{"formula": "RuSTe(010) surface", "sg": "Pmn2_1, #31", "xc": "ML-r2SCAN+rVV10", "ionization energy [eV]": 4.8}
{"formula": "MgCdSe2", "sg": "Cm", "case": "(001) surface", "xc": "ML-r2SCAN+rVV10", "ionization energy [eV]": 6.2}
{"formula": "La2H21C20N7", "sg": "Cm", "case": "(511) surface", "xc": "ML-r2SCAN+rVV10", "ionization energy [eV]": 5.2}
{"formula": "N6Nb3Sc(10-2) surface", "sg": "P2_1/m, #11", "xc": "ML-r2SCAN meta-GGA", "ionization energy [eV]": 5.8}
{"formula": "Cs4Ba2Lu2P4SeS15", "sg": "C2", "case": "(001) surface", "xc": "ML-r2SCAN+rVV10", "ionization energy [eV]": 4.4}
{"formula": "Ba3P2S8(10-11) surface", "sg": "P-3m1, #164", "xc": "ML-r2SCAN meta-GGA", "ionization energy [eV]": 5.4}
{"formula": "Be3LaN3(110) surface", "sg": "Pm-3n, #223", "xc": "ML-r2SCAN meta-GGA", "ionization energy [eV]": 3.8}
{"formula": "ordered Sn0.5Ge0.25Si0.25(110) surface", "sg": "I-42d, #122", "xc": "ML-r2SCAN meta-GGA", "ionization energy [eV]": 4.8}
{"formula": "Ca4Ge7O28TiZr4(001) surface", "sg": "P1, #1", "xc": "ML-r2SCAN meta-GGA", "ionization energy [eV]": 7.1}
{"formula": "BiRbS3Sn(001) surface", "sg": "P2_1/m, #11", "xc": "ML-r2SCAN+rVV10", "ionization energy [eV]": 4.3}
{"formula": "Nd2S2Te(01-11) surface", "sg": "P-3m1, #164", "xc": "ML-r2SCAN meta-GGA", "remark": "4f levels left out", "ionization energy [eV]": 5.4}
{"formula": "Cr2NiO7(0001) surface", "sg": "P6_3/m, #176", "xc": "ML-r2SCAN+U", "ionization energy [eV]": 8.5}
{"formula": "CdCsHoS3(010) surface", "sg": "Cmcm, #63", "xc": "ML-r2SCAN+rVV10", "remark": "4f levels left out", "ionization energy [eV]": 3.3}
{"formula": "C11H10O3(001) surface", "sg": "P2_1, #4", "xc": "ML-r2SCAN meta-GGA", "ionization energy [eV]": 5.5}
{"formula": "B2EuHO5(100) surface", "sg": "P2_1/c, #14", "xc": "ML-r2SCAN meta-GGA", "ionization energy [eV]": 6.6}
{"formula": "InRbSe2(010) surface", "sg": "Pbca, #61", "xc": "ML-r2SCAN meta-GGA", "ionization energy [eV]": 4.6}